Surrogate-model predictions for possibly hypothetical materials:

Q: What does ML-r²SCAN+rVV10 give for single-layer gallium(II) sulfide supported on hafnium ditelluride?
A: The unrelaxed work of adhesion is 0.22 J m⁻².

Q: What does ML-r²SCAN+rVV10 with HSE06 band edges give for Fm-3m LiCl(100) on I4/mmm Bi2O2Se(112)?
A: The E$_v$(LiCl) - E$_v$(Bi$_2$O$_2$Se) is -2.10 eV.